Surrogate-model predictions

ML-r2SCAN+rVV10 predicts that a La(111) coating on Sr-ended SrZrO₃(010) (remark: this method failed a lab check: a work of adhesion's change between two substrates) has a work of separation of 1.3 J/m². ML-r2SCAN+rVV10 predicts that Pnma Ni2Si(100) on P63/mmc Os(0001) has a work of separation of 4.43 J/m². ML-r2SCAN+rVV10 gives Ir₄Si₅(100) (P2₁/m) deposited on Ir(111) (Fm3̄m) a work of separation of 3.71 J/m². ML-r2SCAN+rVV10 gives Ac(110) (Fm3̄m) deposited on Hf₃AlN(001) (Cmcm) a work of separation of 2.19 J/m². ML-r2SCAN+rVV10 predicts that NbTe₂(201̄) (C2/m) deposited on Co₂Si(001) (Pnma) has a work of separation of 1.29 J/m². ML-r2SCAN+rVV10 predicts that Im-3m Na(110) on P4/mbm V3B2(110) has a work of separation of 1.68 J/m². ML-r2SCAN+rVV10 predicts that PdF₄(010) (Fdd2) deposited on BaGeO₃(001) (P2₁2₁2₁) has a work of separation of 1.35 J/m². ML-r2SCAN+rVV10 gives InAs(100) (F4̄3m) deposited on Cs₂GeF₆(110) (Fm3̄m) a work of separation of 0.3 J/m². ML-r2SCAN+rVV10 predicts that Pm-3m ZrRu(110) on P6222 NbGe2(10-10) has a work of separation of 3.32 J/m². ML-r2SCAN+rVV10 gives CoSi(100) (P2₁3) deposited on ZnSe(110) (F4̄3m) (remark: this method failed a lab check: work of separation) a work of separation of 0.93 J/m². ML-r2SCAN+rVV10 predicts that Sn(100) (I4₁/amd) deposited on ScTaO₄(010) (P2/c) (remark: this method failed a lab check: work of separation) has a work of separation of 0.44 J/m². ML-r2SCAN+rVV10 predicts that P63mc PbI2(0001) on F-43m AlAs(110) has a work of separation of 0.2 J/m². ML-r2SCAN+rVV10 predicts that Fm-3m LuS(100) on Fm-3m Co2FeAl(100) has a work of separation of 2.45 J/m². ML-r2SCAN+rVV10 gives Pm-3m TmIn3(110) on Fm-3m RbI(110) (remark: this method failed a lab check: work of separation) a work of separation of 0.49 J/m². ML-r2SCAN+rVV10 gives Sc₃InN(111) (Pm3̄m) deposited on PtSb(101̄0) (P6₃/mmc) a work of separation of 2.43 J/m². ML-r2SCAN+rVV10 gives Cu(100) (Fm3̄m) deposited on Pd₄S(001) (P4̄2₁c) a work of separation of 3.66 J/m². ML-r2SCAN+rVV10 gives P-6m2 WC(10-10) on I23 Bi12GeO20(110) (remark: this method failed a lab check: work of separation) a work of separation of 0.55 J/m². ML-r2SCAN+rVV10 predicts that P-62m Pt2Ge(10-11) on Pn-3m Ag2O(110) (remark: this method failed a lab check: work of separation) has a work of separation of 2.02 J/m². ML-r2SCAN+rVV10 predicts that Pt(110) (Fm3̄m) deposited on GaAs(100) (F4̄3m) (remark: this method failed a lab check: work of separation) has a work of separation of 3.1 J/m². ML-r2SCAN+rVV10 gives ZrTe(101̄0) (P6̄m2) deposited on GeSe(001) (Pnma) (remark: this method failed a lab check: work of separation) a work of separation of 0.39 J/m². ML-r2SCAN+rVV10 gives R-3m Ti5Al2C3(0001) on R-3c FeBO3(0001) (remark: this method failed a lab check: work of separation) a work of separation of 3.52 J/m². ML-r2SCAN+rVV10 predicts that Zn(0001) on CaCO3(10−14) (calcite structure) (remark: this method failed a lab check: a work of adhesion's change between two substrates) has a work of separation of 0.41 J/m². ML-r2SCAN+rVV10 predicts that Pm-3m VIr3(100) on R-3m Ca2PI(10-14) (remark: this method failed a lab check: work of separation) has a work of separation of 2.1 J/m². ML-r2SCAN+rVV10 gives F-43m GaN(100) on C2/c GdNbO4(110) a work of separation of 1.84 J/m². ML-r2SCAN+rVV10 gives Pd₅B₂(100) (C2/c) deposited on Y₃Ge₄(001) (Cmcm) a work of separation of 3.14 J/m². ML-r2SCAN+rVV10 predicts that PdHg(111) (P4/mmm) deposited on Ag₂O(100) (Pn3̄m) (remark: this method failed a lab check: work of separation) has a work of separation of 1.97 J/m². ML-r2SCAN+rVV10 gives Mo₅Ge₃(100) (I4/mcm) deposited on Nb(100) (Im3̄m) a work of separation of 3.36 J/m². ML-r2SCAN+rVV10 gives Fm-3m CaTe(100) on C2/m Ca3V2O8(100) a work of separation of 0.57 J/m². ML-r2SCAN+rVV10 predicts that P42/mnm MoO2(101) on P63/mcm Ti5Si3(10-10) has a work of separation of 4.01 J/m². ML-r2SCAN+rVV10 predicts that Ti₂AlN(0001) (P6₃/mmc) deposited on MoSi₂(110) (I4/mmm) has a work of separation of 5.06 J/m². ML-r2SCAN+rVV10 gives I4/mmm ZrH2(101) on F-43m GaAs(100) (remark: this method failed a lab check: work of separation) a work of separation of 1.36 J/m². ML-r2SCAN+rVV10 gives La(111) (Fm3̄m) deposited on CuAlS₂(110) (I4̄2d) (remark: this method failed a lab check: work of separation) a work of separation of 1.7 J/m².